Task: estimate the ML-DFT (r2SCAN) result for SrAg4Rh in Cmmm.
Answer: estimated band gap Eg 0.00 eV

Q: What does ML-DFT (r2SCAN) give for CaMgInSiAs in P3m1, no. 156?
A: The estimated band gap Eg is 0.63 eV.

Task: estimate the ML-r2SCAN+U result for CdPoO3 in R-3.
Answer: estimated band gap Eg 2.81 eV

Task: estimate the ML-r2SCAN+rVV10 result for Mo2SiSe6 in Cmm2, no. 35.
Answer: estimated band gap Eg 1.07 eV

Q: What does ML-r2SCAN+rVV10 give for CoZn2Te6 in P-31m?
A: The estimated band gap Eg is 0.00 eV.

Q: What does ML-r2SCAN+rVV10 give for C4H10N14O3 in P-1?
A: The estimated band gap Eg is 2.75 eV.

Task: estimate the ML-DFT (r2SCAN) result for CuHf27N21 in Cm.
Answer: estimated band gap Eg 0.00 eV

Task: estimate the ML-r2SCAN+rVV10 result for Ti2In2N in P-3m1, no. 164.
Answer: estimated band gap Eg 0.00 eV